KEuCaO3 (space group Cmcm); ML-r²SCAN shifted to the HSE06 gap; birefringence at 589 nm: 0.123